Estimated by a model fitted to DFT

B2 TbMg(100) covered by C15 ZrW₂(111) was studied in ML-r2SCAN+rVV10, where its work of separation equals 3.61 J/m². Within ML-r2SCAN+rVV10, tetragonal iron platinum (100) covered by A15 Nb₃Au(111) is found to have a work of separation of 4.98 J/m². Within ML-r2SCAN+rVV10, hexagonal lanthanum fluoride selenide (10-14) covered by β-Mo₂N(001) (remark: this method failed a lab check: work of separation) is found to have a work of separation of 1.38 J/m². Within ML-r2SCAN+rVV10, cubic silicon(110) covered by L12 VIr₃(100) (remark: this method failed a lab check: work of separation) is found to have a work of separation of 4.89 J/m². Within ML-r2SCAN+rVV10, monoclinic hafnium oxide (11-1) covered by hexagonal vanadium diboride (10-12) (remark: this method failed a lab check: work of separation) is found to have a work of separation of 1.87 J/m². Within ML-r2SCAN+rVV10, cubic YIr₂(111) covered by hexagonal cobalt(0001) is found to have a work of separation of 3.31 J/m². Within ML-r2SCAN+rVV10, Pnma BaCO3(001) on Fm-3m ZrO2(111) is found to have a work of separation of 0.36 J/m². Within ML-r2SCAN+rVV10, rhombohedral diyttrium carbide (10-14) covered by hexagonal Hf₅Si₃(10-10) is found to have a work of separation of 2.42 J/m². Within ML-r2SCAN+rVV10, L12 trinickel silicide (100) covered by hexagonal rhenium(10-11) is found to have a work of separation of 5.95 J/m². hexagonal Ta₅N₆(0001) covered by tetragonal molybdenum disilicide (110) was studied in ML-r2SCAN+rVV10, where its work of separation equals 2.76 J/m². Within ML-r2SCAN+rVV10, P-6m2 MoC(11-20) on R-3c GaF3(0001) (remark: this method failed a lab check: work of separation) is found to have a work of separation of 2.27 J/m². Within ML-r2SCAN+rVV10, tetragonal zinc germanium arsenide (100) covered by hexagonal niobium nitride (10-12) (remark: this method failed a lab check: work of separation) is found to have a work of separation of 3.16 J/m². Within ML-r2SCAN+rVV10, cubic gallium antimonide (100) covered by tetragonal PdHg(111) (remark: this method failed a lab check: work of separation) is found to have a work of separation of 1.81 J/m². Fm-3m Al(111) on P3121 AlAsO4(01-12) was studied in ML-r2SCAN+rVV10 (remark: this method failed a lab check: work of separation), where its work of separation equals 1.66 J/m². Within ML-r2SCAN+rVV10, orthorhombic silver sulfate (001) covered by rhombohedral zinc metagermanate (0001) is found to have a work of separation of 0.71 J/m². orthorhombic silver(III) oxide (010) covered by orthorhombic chrome carbide (001) was studied in ML-r2SCAN+rVV10 (remark: this method failed a lab check: work of separation), where its work of separation equals 7.57 J/m². Within ML-r2SCAN+rVV10, fcc silver(110) covered by hexagonal yttrium diboride (10-11) is found to have a work of separation of 2.03 J/m². rock-salt magnesium oxide (100) covered by kesterite CZTS(001) was studied in ML-r2SCAN+rVV10, where its work of separation equals 0.57 J/m². Within ML-r2SCAN+rVV10, rhombohedral RbDyS₂(11-20) covered by rhombohedral Bi₃Se₄(0001) (remark: this method failed a lab check: work of separation) is found to have a work of separation of 0.41 J/m². Fm-3m Pt(111) on I4/mmm NbPd3(101) was studied in ML-r2SCAN+rVV10, where its work of separation equals 5.67 J/m². L12 ScRh₃(111) covered by B2 HoMg(110) was studied in ML-r2SCAN+rVV10, where its work of separation equals 3.38 J/m². R-3m Sb(0001) on Immm CsS(101) was studied in ML-r2SCAN+rVV10 (remark: this method failed a lab check: work of separation), where its work of separation equals 0.21 J/m². Within ML-r2SCAN+rVV10, AuCu3-type TmIn₃(100) covered by hexagonal scandium diboride (10-11) is found to have a work of separation of 2.29 J/m². tetragonal titanium trialuminide (112) covered by cubic ZrMo₂(110) was studied in ML-r2SCAN+rVV10, where its work of separation equals 3.71 J/m².